Calculated results with some random noise added

Within approximate HSE06 hybrid DFT, C on O's site next to interstitial Li in monoclinic HfO2 [P21/c] (remark: some electrons of Li_i(-1) may be the host's own) is found to have a pair binding energy (energy cost of separating the pair) for EF at the CBM of 0.26 eV. Si_Hf–Sr_Hf in HfZrO4 [Pc] (ordered alloy structure) was studied in approximate HSE06 hybrid DFT (remark: the host may rearrange around Si_Hf–Sr_Hf(0)), where its pair binding energy (energy cost of separating the pair) for neutral pair from neutral constituents equals 1.33 eV. Within approximate HSE06 hybrid DFT, Ga_Al–v_Al in α-Al2O3 (remark: Ga_Al–v_Al(+2) can rearrange into a lower defect; Ga_Al–v_Al can rearrange into a lower defect; v_Al(+2) can rearrange into a lower defect; the host may rearrange around v_Al(+2); v_Al can rearrange into a lower defect) is found to have a pair binding energy (energy cost of separating the pair) for (Ga_Al–v_Al)^+2 from Ga_Al^0 + v_Al^+2 of -0.5 eV. Within approximate HSE06 hybrid DFT, Ga on In's site next to Sn on In's site in bixbyite In2O3 [Ia-3] is found to have a pair binding energy (energy cost of separating the pair) for EF at the CBM of -0.09 eV.